HfF₄ (P2₁/c, monoclinic) by ML-r²SCAN shifted to the HSE06 gap => index of refraction n for 589 nm light 1.60
Ca₈GaSnAs₄P (P2₁/c, monoclinic) by ML-r²SCAN+rVV10 shifted to the HSE06 gap => index of refraction n for 589 nm light 3.72
RbHBrF (Ima2, orthorhombic) by ML-r²SCAN shifted to the HSE06 gap => index of refraction n for 589 nm light 1.55
ZnPt₃O₇ (R3̄, rhombohedral) by ML-r²SCAN+U shifted to the HSE06 gap => index of refraction n for 589 nm light 2.59
RbLiGeTeO₂ (P1̄, triclinic) by ML-r²SCAN+rVV10 shifted to the HSE06 gap => index of refraction n for 589 nm light 2.06
Sr₂CuUN₄ (P2/m, monoclinic) by ML-r²SCAN shifted to the HSE06 gap => index of refraction n for 589 nm light 3.20
Na₄SrSn₂Se₆ (C2, monoclinic) by ML-r²SCAN+rVV10 shifted to the HSE06 gap => index of refraction n for 589 nm light 2.58
Rb₃NbO₄ (P2/c, monoclinic) by ML-r²SCAN shifted to the HSE06 gap => index of refraction n for 589 nm light 1.79
Rb3LiCe2Se6 (C2/m) by ML-r²SCAN+rVV10 shifted to the HSE06 gap => index of refraction n for 589 nm light 2.91
NaSb(NO₃)₂ (C2/c, monoclinic) by ML-r²SCAN shifted to the HSE06 gap => index of refraction n for 589 nm light 1.85
RbLiFe₂Cl₈ (I4̄, tetragonal) by ML-r²SCAN+U+rVV10 shifted to the HSE06 gap => index of refraction n for 589 nm light 1.82
CsTeNbO₆ (P2₁/c, monoclinic) by ML-r²SCAN shifted to the HSE06 gap with spin–orbit coupling => index of refraction n for 589 nm light 1.97